Estimates, from a fitted model

Table. ML-estimated heat conductivity [W/(m K)].
CdK<sub>2</sub>Te<sub>7</sub>V<sub>2</sub> | 0.59
CsMnPb0.05Bi0.95 | 1.6
RbCr3S5 | 2.0
Ag<sub>4</sub>As<sub>3</sub>GdS<sub>8</sub> | 0.38
Br<sub>2</sub>CdCl<sub>9</sub>Cr<sub>2</sub>Cs<sub>3</sub> | 0.57
As<sub>2</sub>Be<sub>3</sub>Fe<sub>2</sub>Li<sub>5</sub>Sb<sub>3</sub> | 3.2
Ba4Hf3S10 | 1.0
Cr<sub>3</sub>EuMg<sub>2</sub>P<sub>5</sub> | 3.3